Neural-network predictions for materials that may not exist:

amorphous HfO2-Ta2O5-B2O3 (13.8 mol% Ta2O5 and 11.2 mol% B2O3, balance HfO2) by ML-r2SCAN with HSE06's shift (remark: a learned potential made the glass; this method failed a lab check) => estimated Tauc gap 5.01 eV
TiCr3C2Se2 [P3m1] by ML-DFT (r2SCAN) => shear modulus 88 GPa
Ni3MoCr4 (510) [Cmcm] by ML-DFT-PBEsol => surface energy 2.94 J/m²
Tc4Li2O9 [P-3c1] by ML-DFT (r2SCAN) (remark: without LO-TO splitting) => highest zone-center phonon frequency 736 cm⁻¹
Al0.6Si0.4O1.03N0.44/1L-MoTe2 gate stack by ML-r2SCAN with hybrid band edges (remark: a learned potential made the glass; this method failed a lab check) => electron barrier 1.56 eV
MoTlKO4 [P-4m2] by ML-DFT (r2SCAN) => static dielectric constant 13.9
Os(0001)–1L-PbI2 interface by ML-r2SCAN+rVV10 with HSE06 band edges (remark: this method failed a lab check) => electron barrier 0.24 eV
Ca3Ba2Ge4O13 [P-1], vacant Ge site (VGe), growth conditions most conducive to defect formation by ML-r2SCAN with HSE06 band edges (remark: further charges may be stable) => formation energy with Fermi level in mid gap 3.84 eV
amorphous Sc0.59Al0.41O1.5 by ML-r2SCAN with HSE06's shift (remark: a learned potential made the glass; this method failed a lab check) => estimated Tauc gap 5.65 eV
AlGa3Sm4Sr4O16 [P-1] by ML-DFT (r2SCAN) => bulk modulus 149 GPa
interface between HfIr3 and 6H-SiC(0001) by ML-DFT (r2SCAN) => interface energy 1.35 J/m²
RbBiSe2 [R-3m] by ML-r2SCAN+rVV10 => mean electron effective mass 0.227 electron masses
Al3Ga [Pm-3m], Al diffusion via vacancies, path: the easiest by ML-r2SCAN on a learned potential's paths => migration barrier 0.67 eV
magnesium titanate [R-3], vanadium replacing Mg, growth conditions most conducive to defect formation by ML-r2SCAN with HSE06 band edges (remark: further charges may be stable) => formation energy with Fermi level in mid gap -1.30 eV
Li3NaSiO4 [I4_1/a] by ML-r2SCAN+U => formation energy -2.55 eV per atom
SnZn2Se4 [I-4], Sc replacing Zn (ScZn) by ML-hybrid DFT (HSE06) (remark: further charges may be stable) => transition level above valence band (+1/0) 1.70 eV